# Learned estimates of DFT results for materials that may not exist

We ran ML-r2SCAN meta-GGA on Mg3WP4 (magnesium tungsten phosphide) [P-3, No. 147] and found that its resistivity at 300 K is 85 μΩ cm.
We ran ML-r2SCAN meta-GGA on a (0 0 1)-oriented surface of intermetallic Ti4Mo3 [Cm, No. 8] and found that its work function is 3.62 eV.
When PdAuRe2N4 (palladium gold rhenium nitride) [Pmmm, No. 47] is calculated with ML-r2SCAN meta-GGA, the shear modulus is 122 GPa.
We ran ML-r2SCAN meta-GGA on a-SiO2/(Bi,Sr)Ox/a-HfO2 (Bi:Sr = 50:50 in the interlayer) (remark: a learned potential made the glass; this method failed a lab check; the HfO2 is largely crystalline) and found that its threshold shift is -1.039 V.
We ran ML-r2SCAN meta-GGA on amorphous Zr76Ti15Cu9 (remark: a learned potential made the glass) and found that its formation energy is 0.11 eV/atom.
We ran ML-r²SCAN+D3 on amorphous As21Ge16S12Se36Te15 (remark: a learned potential made the glass) and found that its formation energy is -0.07 eV/atom.
When Y6FeSi2Se14 [P3, No. 143] is calculated with ML-r2SCAN meta-GGA, the mean electron mass is 7.4 electron masses.
We ran ML-r²SCAN+rVV10 on a neutral O vacancy defect in Zn3O2Se [Pca21, No. 29] (O-rich) and found that its defect formation energy is 4.11 eV.
We ran ML-r²SCAN+rVV10 on NaCs2PaSe4 (sodium cesium protactinium selenide) [P1, No. 1] and found that its mean electron mass is 14.1 electron masses.
When a NiSi/AlGaN2 (000-1) Schottky contact is calculated with ML-r²SCAN with HSE06 band edges (remark: this method failed a lab check), the electron barrier is 1.17 eV.
We ran ML-HSE06 with spin–orbit coupling on InAs/MgS0.3125Se0.6875 on InP(110) (remark: this method failed a lab check) and found that its electron barrier from the first layer into the second is 1.12 eV.
We ran ML-r2SCAN meta-GGA on the (01-12) surface of Ho2Ru3Si [R-3m] and found that its work function is 3.70 eV.